Machine-learning estimates, not calculations

## AlN, O_{N}–Mn_{Al} pair
surrogate HSE06 hybrid DFT results
binding energy (positive if they attract) (between neutral defects): 4.12 eV

## TiN, diffusion of N-site Sc via N vacancies
estimated r2SCAN meta-GGA results
migration barrier: 3.6 eV